Estimated by a model fitted to DFT

Q: What does surrogate r2SCAN+rVV10 give for NiSb(10-10) on a Cu2ZnGeS4(001) substrate (remark: this method failed a lab check: work of separation)?
A: The work of separation is 0.64 J/m².

Q: What does surrogate r2SCAN+rVV10 give for Li(110) on Si2N2O(010) (sinoite structure) (remark: this method failed its lab check)?
A: The work of separation is 2.52 J/m².

Q: What does surrogate r2SCAN+rVV10 give for K(100) on a Sb2Te(0001) substrate?
A: The work of separation is 0.81 J/m².

Task: estimate the surrogate r2SCAN+rVV10 result for CuPd(110)/YB6(111) (remark: this method has passed no lab check, and failed one on pairs that react).
Answer: work of separation 2.63 J/m²

Q: What does surrogate r2SCAN+rVV10 give for Sr3SiO(010) on a KCl(100) substrate?
A: The work of separation is 0.36 J/m².

Q: What does surrogate r2SCAN+rVV10 give for Cmcm ZrSi2(021) on Fm-3m Pt(100)?
A: The work of separation is 4.89 J/m².

Task: estimate the surrogate r2SCAN+rVV10 result for Rb2S(110) on an AgCl(100) substrate.
Answer: work of separation 0.77 J/m²

Task: estimate the surrogate r2SCAN+rVV10 result for Nb(110) on a Mo2C(010) substrate.
Answer: work of separation 4.92 J/m²

Task: estimate the surrogate r2SCAN+rVV10 result for SiC(100) (F-43m) on a CuGaO2(01-12) substrate.
Answer: work of separation 3.02 J/m²

Task: estimate the surrogate r2SCAN+rVV10 result for P63/mmc PdTe(0001) on P4/nmm HfSiS(001).
Answer: work of separation 0.91 J/m²

Task: estimate the surrogate r2SCAN+rVV10 result for Cr(110)/LaAlO3(10−14) (remark: this method failed a lab check: a work of adhesion's change between two substrates).
Answer: work of separation 1.93 J/m²

Task: estimate the surrogate r2SCAN+rVV10 result for La(111) on Ga2O3(100) (β-gallia structure) (remark: this method failed a lab check: a work of adhesion's change between two substrates).
Answer: work of separation 1.53 J/m²